Estimated by a model fitted to DFT

- ThN(110) (Fm-3m)/NiSi(111) (Pnma) interface: ML-r2SCAN+rVV10 ideal work of separation (W_sep) 3.16 J/m²
- Pt2Ge3(001) (Pnma)/LaZn5(10-10) (P6/mmm) interface: ML-r2SCAN+rVV10 ideal work of separation (W_sep) 2.46 J/m²
- Nb5Te4(110) (I4/m)/FeF2(101) (P42/mnm) interface: ML-r2SCAN+rVV10 (remark: this method failed a lab check: work of separation) ideal work of separation (W_sep) 1 J/m²
- VB2(10-12) (P6/mmm)/YPtSb(100) (F-43m) interface: ML-r2SCAN+rVV10 (remark: this method failed a lab check: work of separation) ideal work of separation (W_sep) 2.57 J/m²
- TaSi2(0001) (P6422)/CdAs2(100) (I4122) interface: ML-r2SCAN+rVV10 (remark: this method failed a lab check: work of separation) ideal work of separation (W_sep) 1.56 J/m²
- LaCuO3(01-12) (R-3c)/LuS(100) (Fm-3m) interface: ML-r2SCAN+rVV10 ideal work of separation (W_sep) 6.56 J/m²
- Cmcm NbB(010) on Pm-3n V3Si(100): ML-r2SCAN+rVV10 ideal work of separation (W_sep) 5.37 J/m²
- Nb2B3(010) (Cmcm)/ThP(100) (Fm-3m) interface: ML-r2SCAN+rVV10 ideal work of separation (W_sep) 2.51 J/m²
- Fm-3m Li2Te(111) on Fm-3m BaO(100): ML-r2SCAN+rVV10 ideal work of separation (W_sep) 0.7 J/m²
- Ti(0001) on SiC(10−10) (4H structure): ML-r2SCAN+rVV10 (remark: this method failed its lab check) separation work 4.33 J/m²
- Pd3Sn(111) (Pm-3m)/PbClF(001) (P4/nmm) interface: ML-r2SCAN+rVV10 (remark: this method failed a lab check: work of separation) ideal work of separation (W_sep) 0.46 J/m²
- BiFeO3(11-20) (R3c)/AlGaAs2(112) (P-4m2) [zincblende (110)] interface: ML-r2SCAN+rVV10 ideal work of separation (W_sep) 1.74 J/m²
- V3B4(001) (Immm)/Hf2S(0001) (P63/mmc) interface: ML-r2SCAN+rVV10 ideal work of separation (W_sep) 4.94 J/m²
- Ta2Si(101) with a Pt3Sn(111) overlayer: ML-r2SCAN+rVV10 (remark: this method has passed no lab check, and failed one on pairs that react) separation work 3.95 J/m²
- UO3(110) (Pm-3m)/Sb2Se3(101) (Pnma) interface: ML-r2SCAN+rVV10 ideal work of separation (W_sep) 0.35 J/m²
- PtGe2(010) (Pnnm)/PaAs(100) (Fm-3m) interface: ML-r2SCAN+rVV10 ideal work of separation (W_sep) 1.92 J/m²
- P21/c Co2Al9(011) on Pm-3m CoAl(100): ML-r2SCAN+rVV10 ideal work of separation (W_sep) 5.75 J/m²
- ScAl3N4(010) (Cm) [wurtzite (11-20)]/BiGaO3(001) (Pcca) interface: ML-r2SCAN+rVV10 ideal work of separation (W_sep) 1.8 J/m²
- Nb3Te4(10-10) (P63/m)/CaHCl(001) (P4/nmm) interface: ML-r2SCAN+rVV10 (remark: this method failed a lab check: work of separation) ideal work of separation (W_sep) 0.32 J/m²
- zinc blende-structured BN(110) with an Al(111) overlayer: ML-r2SCAN+rVV10 (remark: this method failed its lab check) separation work 1.11 J/m²
- P63/mmc Os(0001) on F-43m InP(111)B: ML-r2SCAN+rVV10 (remark: this method failed a lab check: work of separation) ideal work of separation (W_sep) 3.39 J/m²
- ThRh3(111) (Pm-3m)/CaMg2As2(0001) (P-3m1) interface: ML-r2SCAN+rVV10 (remark: this method failed a lab check: work of separation) ideal work of separation (W_sep) 1.76 J/m²
- Pm-3m UO3(110) on R-3m CuAlO2(01-12): ML-r2SCAN+rVV10 ideal work of separation (W_sep) 1.15 J/m²
- Co2MnGa(100) (Fm-3m)/CrB4(101) (Pnnm) interface: ML-r2SCAN+rVV10 ideal work of separation (W_sep) 4.68 J/m²
- VB2(10-12) (P6/mmm)/VRh3(100) (Pm-3m) interface: ML-r2SCAN+rVV10 ideal work of separation (W_sep) 5.17 J/m²
- LaRu2(111) (Fd-3m)/TiO2(101) (P42/mnm) interface: ML-r2SCAN+rVV10 (remark: this method failed a lab check: work of separation) ideal work of separation (W_sep) 2.09 J/m²
- ZrRh3(111) (Pm-3m)/SrTl(100) (Pm-3m) interface: ML-r2SCAN+rVV10 ideal work of separation (W_sep) 2.54 J/m²
- YP(100) (Fm-3m)/CdTe(100) (F-43m) interface: ML-r2SCAN+rVV10 (remark: this method failed a lab check: work of separation) ideal work of separation (W_sep) 0.62 J/m²
- W(110) (Im-3m)/Na2Te(110) (Fm-3m) interface: ML-r2SCAN+rVV10 (remark: this method failed a lab check: work of separation) ideal work of separation (W_sep) 1.08 J/m²
- Im-3m Mo(110) on R-3m Sb2Te3(0001): ML-r2SCAN+rVV10 (remark: this method failed a lab check: work of separation) ideal work of separation (W_sep) 2.01 J/m²
- AuSn(0001) (P63/mmc)/PtS2(0001) (P-3m1) interface: ML-r2SCAN+rVV10 (remark: this method failed a lab check: work of separation) ideal work of separation (W_sep) 0.59 J/m²
- Re(0001) (P63/mmc)/V5Si3(100) (I4/mcm) interface: ML-r2SCAN+rVV10 ideal work of separation (W_sep) 5.1 J/m²